Ba2Pd4SnP3 (P-4m2) by ML-r²SCAN → bulk elastic modulus 91 GPa
Cs2LiSbBr6 (C2/c) by ML-r²SCAN+rVV10 → predicted band gap 2.89 eV
GaAs1−xSbx (x = 0.4375)/zinc selenide heterojunction, strained to InP (001) by ML-HSE06 + SOC (remark: this method failed a lab check) → barrier height for holes going from the first layer to the second layer 1.12 eV
copper tantalum selenide (110)/RbSmS2(0001) by ML-r²SCAN+rVV10 (remark: this method failed a lab check) → separation work 0.62 J m-2
Sr2GaCu2 (Immm) by ML-r²SCAN → E_f -0.18 eV/atom
P4/mmm CoPt(100) on P-4m2 InGaSb2(001) [zincblende (100)] by ML-r²SCAN+rVV10 (remark: this method failed a lab check) → separation work 2.65 J m-2
amorphous Ta61La25Ti9Si5 oxide by ML-r²SCAN (remark: a learned potential made the glass) → static relative permittivity ε_r 19.5
P-4m2 CdZnTe2(112) [zincblende (110)] on I4/mmm Tb2O2Te(102), fit 2 by ML-r²SCAN+rVV10 with HSE06 band edges (remark: 4f levels left out) → barrier height for holes going from the film to the substrate -0.09 eV
BeGa6Al6O19 (P6_3mc) by ML-r²SCAN → E_f -2.72 eV/atom
HfRh2Zn (P4/mmm) by ML-r²SCAN → modulus of rigidity (G) 84 GPa
a-Ga12Si7As35Se46 by ML-r²SCAN+D3 (remark: a learned potential made the glass) → formation energy per atom (ΔE_f) -0.20 eV/atom
LaTaF5 (C2/c) by ML-r²SCAN+U and HSE06 → static dielectric constant ε_0 6.8
C16H18O8Zn (C2), Va_H, Δμ at the growth limit of lowest defect ΔH_f by ML-r²SCAN+rVV10 with HSE06 band edges (remark: further charges may be stable) → defect formation enthalpy with the Fermi energy at midgap 1.62 eV
Sc5Zr3N8 (R-3m), (01-12) surface plane by ML-r²SCAN+rVV10 → surface formation energy 1.73 J m-2
hafnium trialuminide on a β-Ga2O3(001) substrate by ML-r²SCAN → interfacial energy γ -1.90 J m-2
SrTiO3 (I4/mcm) by ML-HSE06 → optical dielectric constant 5.10